Rough figures, taken from calculations and perturbed at random.

What does approximate DFT-r2SCAN give for the Gibbs energy of GB segregation of Ag in Al at 450 K? about 0.00 eV.
Here the Gibbs energy of GB segregation for Pb in Ir at 750 K is given by approximate DFT-r2SCAN as about -1.25 eV.
The Gibbs energy of GB segregation obtained with approximate DFT-r2SCAN for the Cu impurity in Au at T = 400 K is about 0.12 eV.
Entry for aluminum in hexagonal close-packed cobalt at 800 K: approximate DFT-r2SCAN Gibbs energy of GB segregation = about 0.2 eV.
As for the Te impurity in Pd at T = 700 K, the Gibbs energy of GB segregation with approximate DFT-r2SCAN comes out at -0.84 eV.
Our approximate DFT-r2SCAN estimate of the Gibbs energy of GB segregation for the Na impurity in Ni at T = 700 K is -1.1 eV.
Going by approximate DFT-r2SCAN, the Gibbs energy of GB segregation for Cd in Au at 850 K should be about -0.4 eV.
With the approximate DFT-r2SCAN functional, the Gibbs energy of GB segregation for the H impurity in Ru at T = 850 K works out to -0.6 eV.
